Rough figures, taken from calculations and perturbed at random

| Formula | Space group | System | Theory | Result |
|---|---|---|---|---|
| rutile SnO2 | P4_2/mnm | Nb dopant on a Sn site next to a Ga dopant on a Sn site | approximate HSE06 | binding energy (positive if they attract) (Ga_Sn(0) + Nb_Sn(+1) → Ga_Sn–Nb_Sn(+1)) 0.36 eV |
| 4H-SiC | P6_3mc | interstitial O atom next to an interstitial H atom | approximate HSE06 | binding energy (positive if they attract) (H_i(+1) + O_i(0) → H_i–O_i(+1)) 2.14 eV |